Tl(0001)/NaTaO3(010) by ML-r²SCAN+rVV10 (remark: this method failed a lab check) -> interfacial work of separation 0.4 J/m²
4H-SiC(000-1) with a TaSi2 overlayer by ML-r²SCAN with HSE06 band edges (remark: this method failed a lab check) -> electron barrier height 1.4 eV
Mn2Au(001)/PdCoO2(0001), coincidence cell 4 by ML-r²SCAN+rVV10 (remark: this method failed a lab check) -> interfacial work of separation 5.0 J/m²
amorphous Zn56Si18Sn16Ga10 oxide by ML-DFT (r2SCAN) (remark: a learned potential made the glass) -> DC dielectric constant 11